Surrogate-model predictions

Q: What does estimated r2SCAN+rVV10 give for Pm-3m HoMg(110) deposited on Pm-3m NdCd(111)?
A: The work of separation is 1.98 J/m².

Task: estimate the estimated r2SCAN+rVV10 result for P-3m1 CaMg2N2(0001) deposited on P-3m1 MgO2H2(0001).
Answer: work of separation 0.97 J/m²

Task: estimate the estimated r2SCAN+rVV10 result for Fm-3m Ag(110) deposited on Im-3m Cr(111).
Answer: work of separation 2.65 J/m²

Task: estimate the estimated r2SCAN+rVV10 result for Fm-3m Cu(111) deposited on F-43m CdTe(111)B (remark: this method failed a lab check: work of separation).
Answer: work of separation 1.42 J/m²

Task: estimate the estimated r2SCAN+rVV10 result for I4/mcm Ta2Si(101) on P63/mmc Sr(10-11).
Answer: work of separation 1.85 J/m²

Task: estimate the estimated r2SCAN+rVV10 result for Pnma PdGe(011) deposited on P6_3/mmc Tc(10-10).
Answer: work of separation 3.16 J/m²

Q: What does estimated r2SCAN+rVV10 give for Cmcm SrSn(001) deposited on P6_3/mmc C(0001)?
A: The work of separation is 0.32 J/m².

Q: What does estimated r2SCAN+rVV10 give for Pnma Ni3B(010) deposited on Pm-3m VRh3(100)?
A: The work of separation is 5.44 J/m².

Task: estimate the estimated r2SCAN+rVV10 result for Fm-3m Ag(100) on P-1 HfZrO4(001) [baddeleyite (001)] (remark: this method failed a lab check: work of separation).
Answer: work of separation 0.83 J/m²

Q: What does estimated r2SCAN+rVV10 give for I4/m XeIF7(001) on Fm-3m CdO(100)?
A: The work of separation is 0.2 J/m².

Task: estimate the estimated r2SCAN+rVV10 result for P6/mmm YSi2(10-10) deposited on I4/m Zr5Te4(110).
Answer: work of separation 1.2 J/m²

Task: estimate the estimated r2SCAN+rVV10 result for P6_3/mmc RhTe(10-11) deposited on P6_3/mmc MoTe2(0001) (remark: this method failed a lab check: work of separation).
Answer: work of separation 0.4 J/m²